# Neural-network predictions for known or invented materials (not first-principles results)

* Fm-3m Pt(110) deposited on Fm-3m TaC(100): ML-r2SCAN+rVV10 contact potential 1.86 eV
* Im-3m Li(100) deposited on P63/mmc Re(10-10), coincidence cell 4: ML-r2SCAN+rVV10 contact potential -1.81 eV
* Pm-3m YPt3(111) deposited on C2/m NbSb2(20-1): ML-r2SCAN+rVV10 contact potential -0.37 eV
* P6/mmm NbB2(10-11) deposited on P63/mmc Pt2Si3(0001): ML-r2SCAN+rVV10 contact potential 0.02 eV
* R-3m Sb(0001) deposited on Fm-3m CoSi2(111): ML-r2SCAN+rVV10 contact potential -1.02 eV
* Fm-3m Pd(111) deposited on P63/mmc Nb2AlC(0001): ML-r2SCAN+rVV10 contact potential 0.44 eV
* Fd-3m LaPt2(100) deposited on P4/nmm ZrSiS(001): ML-r2SCAN+rVV10 contact potential -1.24 eV
* Cmcm BaPd(010) deposited on I4/mmm TiAl3(001): ML-r2SCAN+rVV10 contact potential -2.19 eV
* Im-3m Nb(110) deposited on I4/mmm TaNi2(112), coincidence cell 2: ML-r2SCAN+rVV10 contact potential 0.21 eV
* Imm2 Cu2GeTe3(121) deposited on R-3m Bi3Se4(0001): ML-r2SCAN+rVV10 contact potential -0.11 eV
* P63/mcm Hf5Si3(0001) deposited on P63/mmc C(0001), coincidence cell 2: ML-r2SCAN+rVV10 contact potential -1.18 eV
* P21/m TaSe3(001) deposited on Pm-3m Ni3Ge(111): ML-r2SCAN+rVV10 contact potential 0.45 eV